Machine-learning estimates, not calculations

cubic potassium magnesium fluoride (100)/tetragonal mercuric iodide (001) stack by ML-predicted r2SCAN+rVV10 => work of separation 0.22 J/m²
orthorhombic Fe3Al2Si4(001)/cubic lithium chloride (100) stack by ML-predicted r2SCAN+rVV10 (remark: this method failed a lab check: work of separation) => work of separation 0.53 J/m²
AgMg(110) bonded to Si-ended trimolybdenum silicide (110) (A15 type) by ML-predicted r2SCAN+rVV10 (remark: this method has passed no lab check, and failed one on pairs that react) => work of separation 2.12 J/m²
Pt3Sn(111) bonded to Mg-ended potassium magnesium fluoride (001) (cubic perovskite type) by ML-predicted r2SCAN+rVV10 (remark: this method failed a lab check: a work of adhesion's change between two substrates) => work of separation 0.5 J/m²